## TaAlS4 (space group C2/m, No. 12)
ML-r2SCAN+rVV10 results
valence-band hole effective mass: 0.7 m₀

## ScAg3Ni2 (space group P31m)
ML-r²SCAN results
bulk modulus K: 118 GPa

## Au2CaGeS4 (space group I222, No. 23)
ML-r2SCAN+rVV10 results
remark: without LO-TO splitting
maximum zone-center phonon frequency (no LO-TO splitting): 376 1/cm

## NbKGe2O7 (space group P4bm, No. 100)
ML-r²SCAN results
εs: 12

## Hf3Sc5P8 (space group R-3m, No. 166), (Hf_Sc + Sc_Hf) defect complex, charge: 0
ML-r²SCAN results
ΔE for site exchange of a nearby atom pair: 0.0 eV

## amorphous (MgO)0.611(Al2O3)0.25(Y2O3)0.076(B2O3)0.062
ML-r2SCAN+rVV10 results
remark: a learned potential made the glass
Young modulus: 120 GPa

## CaGeIrO6 (space group P-31c), neutral O vacancy, O-rich
ML-r²SCAN results
defect formation energy: 2.7 eV

## manganese tetraboride(100) slab (space group P4/mbm, No. 127)
ML-r²SCAN results
electron work function: 4.9 eV

## crystalline IrC on amorphous ZrO2 with 7 O/nm² between them
ML-r²SCAN results
remark: a learned potential made the glass
work of separation with slabs frozen at the interface geometry: 2.7 J m-2

## Mg2Si2AsP3 (space group C2, No. 5), Pm on the Mg site, in the growth that favours it most
ML-r2SCAN with HSE06 band edges results
remark: further charges may be stable
formation energy with the Fermi level at midgap: 1.8 eV

## ScGdCaSe4(111) slab (space group P2/m, No. 10)
ML-r2SCAN+rVV10 results
ionisation energy: 5.5 eV

## BaSrGeSe4 (space group P21/m), (10-2) surface
ML-r2SCAN+rVV10 results
ionisation energy: 4.5 eV

## Ni(001) bonded to LaGaO3(120)
ML-r2SCAN+rVV10 with HSE06 band edges results
Schottky barrier Φn: 2.4 eV

## amorphous Ca0.9Hf0.1O1.1 on InAlAs2
ML-r2SCAN with hybrid band edges results
remark: a learned potential made the glass; this method failed a lab check
CBO (Ca0.9Hf0.1O1.1 relative to InAlAs2): 1.4 eV

## 3C-SiC(100) contacted by Ti5Ge3
ML-r2SCAN with HSE06 band edges results
remark: this method failed a lab check
Schottky barrier Φn: 0.4 eV

## Sb(0001) bonded to LiYF4(112)
ML-r2SCAN+rVV10 results
remark: this method failed a lab check
interface separation energy: 0.2 J m-2